Estimated by a model fitted to DFT

With estimated HSE06, we obtain for a Se–Lu defect pair (Se_{O}–Lu_{Ga}) in monoclinic gallium oxide a binding energy (positive if they attract) (Lu_Ga(0) + Se_O(+2) → Lu_Ga–Se_O(+2)) of -0.03 eV.
Calculations on a Zn–K defect pair (Zn_{Y}–K_{Y}) in cubic yttrium oxide [Ia-3] with estimated HSE06 yield a binding energy (positive if they attract) (Fermi level at the conduction band's bottom) of -0.68 eV.
With ML-predicted HSE06, we obtain for an O–N defect pair (O_{i}–N_{Si}) in 4H-silicon carbide a binding energy (positive if they attract) (N_Si(+1) + O_i(0) → N_Si–O_i(+1)) of 1.4 eV.
With estimated HSE06, we obtain for a vacancy–Fe defect pair (V_{Al}–Fe_{Al}) in α-alumina a binding energy (positive if they attract) (between neutral defects) of 1.02 eV.
Calculations on a Nb–Al defect pair (Nb_{Ga}–Al_{Ga}) in gallium phosphide (GaP) with surrogate HSE06 yield a binding energy (positive if they attract) (Al_Ga(0) + Nb_Ga(+2) → Al_Ga–Nb_Ga(+2)) of -0.04 eV.
With ML-predicted HSE06, we obtain for a Mn–Se defect pair (Mn_{i}–Se_{Si}) in silicon (Si) a binding energy (positive if they attract) (Se_Si(0) + Mn_i(0) → Se_Si–Mn_i(0)) of 1.05 eV.
Calculations on a K–Ga defect pair (K_{i}–Ga_{Ge}) in rutile germanium dioxide with ML-HSE06 yield a binding energy (positive if they attract) (Ga_Ge(-1) + K_i(+1) → Ga_Ge–K_i(0)) of 0.54 eV.
Calculations on a Zn–Mg defect pair (Zn_{W}–Mg_{W}) in 2H-tungsten disulfide [P6_3/mmc] with ML-estimated HSE06 yield a binding energy (positive if they attract) (Fermi level at the valence band's top) of 1.2 eV.
Calculations on a Cl–As defect pair (Cl_{Se}–As_{W}) in 2H-tungsten diselenide with surrogate HSE06 yield a binding energy (positive if they attract) (As_W(-1) + Cl_Se(+1) → As_W–Cl_Se(0)) of 0.88 eV.
With ML-HSE06, we obtain for the complex formed by vanadium at an interstitial site and a Cl-on-N substitution in aluminum nitride (AlN) a binding energy (positive if they attract) (between neutral defects) of 1.16 eV.
With ML-predicted HSE06, we obtain for a Cr–S defect pair (Cr_{i}–S_{N}) in gallium nitride (GaN) a binding energy (positive if they attract) (Fermi level at the valence band's top) of -1.78 eV.
With surrogate HSE06, we obtain for S on N's site next to S on N's site in β-Si3N4 [P63/m] a binding energy (positive if they attract) (S_N(-1) + S_N(-1) → S_N–S_N(-2)) of 0.5 eV.
Calculations on a Sn–F defect pair (Sn_{Hf}–F_{O}) in hafnon (hafnium silicate) with ML-estimated HSE06 yield a binding energy (positive if they attract) (F_O(+1) + Sn_Hf(-2) → F_O–Sn_Hf(-1)) of 1.75 eV.
With surrogate HSE06, we obtain for Be on Ti's site next to F on O's site in tetragonal SrTiO3 [I4/mcm] a binding energy (positive if they attract) (Be_Ti(-2) + F_O(+1) → Be_Ti–F_O(-1)) of 0.31 eV.
With ML-predicted HSE06, we obtain for Mo on Sc's site next to a vacancy of O in cubic Sc2O3 [Ia-3] a binding energy (positive if they attract) (Mo_Sc(0) + v_O(0) → Mo_Sc–v_O(0)) of 0.99 eV.
With surrogate HSE06, we obtain for a Mn–F defect pair (Mn_{i}–F_{O}) in anatase titanium dioxide a binding energy (positive if they attract) (F_O(+1) + Mn_i(+3) → F_O–Mn_i(+4)) of -0.3 eV.
With estimated HSE06, we obtain for Li on Mo's site next to P on Mo's site in 2H-MoS2 [P63/mmc] a binding energy (positive if they attract) (Li_Mo(-1) + P_Mo(0) → Li_Mo–P_Mo(-1)) of 0.93 eV.
With surrogate HSE06, we obtain for a Ge–Al defect pair (Ge_{i}–Al_{Ge}) in germanium (Ge) a binding energy (positive if they attract) (between neutral defects) of 1.39 eV.
With surrogate HSE06, we obtain for a N–F defect pair (N_{i}–F_{i}) in m-hafnium oxide a binding energy (positive if they attract) (F_i(-1) + N_i(-3) → F_i–N_i(-4)) of -0.1 eV.
With surrogate HSE06, we obtain for a H–Cu defect pair (H_{i}–Cu_{i}) in gallium arsenide (GaAs) a binding energy (positive if they attract) (between neutral defects) of 1.85 eV.
With ML-HSE06, we obtain for an O–Br defect pair (O_{Si}–Br_{O}) in alpha-quartz silica a binding energy (positive if they attract) (Br_O(-1) + O_Si(-2) → Br_O–O_Si(-3)) of 2.49 eV.
Calculations on a S–Al defect pair (S_{N}–Al_{Si}) in disilicon dinitride oxide (Si2N2O) [Cmc2_1] with surrogate HSE06 yield a binding energy (positive if they attract) (Fermi level at the conduction band's bottom) of -0.42 eV.
Calculations on Ga on O's site next to interstitial Zn in wurtzite ZnO [P63mc] with estimated HSE06 yield a binding energy (positive if they attract) (Ga_O(+3) + Zn_i(+2) → Ga_O–Zn_i(+5)) of -1.7 eV.
With ML-predicted HSE06, we obtain for a Na–Ca defect pair (Na_{Cd}–Ca_{Cd}) in cadmium telluride (CdTe) a binding energy (positive if they attract) (between neutral defects) of -0.01 eV.
Calculations on a Si–C defect pair (Si_{N}–C_{B}) in zinc blende boron nitride with ML-HSE06 yield a binding energy (positive if they attract) (C_B(+1) + Si_N(0) → C_B–Si_N(+1)) of 1.34 eV.
Calculations on a Na–Zn defect pair (Na_{i}–Zn_{La}) in A-type lanthanum oxide with ML-estimated HSE06 yield a binding energy (positive if they attract) (Zn_La(+1) + Na_i(+1) → Zn_La–Na_i(+2)) of 0.54 eV.
With estimated HSE06, we obtain for a N–S defect pair (N_{i}–S_{P}) in indium phosphide (InP) a binding energy (positive if they attract) (S_P(+1) + N_i(+1) → S_P–N_i(+2)) of -0.41 eV.
Calculations on a Cl–C defect pair (Cl_{Se}–C_{Se}) in zinc selenide (ZnSe) with surrogate HSE06 yield a binding energy (positive if they attract) (between neutral defects) of 2.36 eV.
Calculations on a Ga–Cd defect pair (Ga_{In}–Cd_{In}) in bixbyite indium oxide [Ia-3] with estimated HSE06 yield a binding energy (positive if they attract) (Cd_In(0) + Ga_In(0) → Cd_In–Ga_In(0)) of 0.24 eV.
With ML-predicted HSE06, we obtain for a C–Cu defect pair (C_{i}–Cu_{Zr}) in ordered Hf0.5Zr0.5O2 [Pc] (atomically ordered alloy) a binding energy (positive if they attract) (Cu_Zr(-3) + C_i(0) → Cu_Zr–C_i(-3)) of 1.23 eV.
Calculations on a Mn–Be defect pair (Mn_{i}–Be_{i}) in magnesium oxide (MgO) with ML-estimated HSE06 yield a binding energy (positive if they attract) (Be_i(0) + Mn_i(0) → Be_i–Mn_i(0)) of 0.84 eV.
Calculations on interstitial Cr next to interstitial Mn in C [Fd-3m] with surrogate HSE06 yield a binding energy (positive if they attract) (Fermi level at the conduction band's bottom) of 2.98 eV.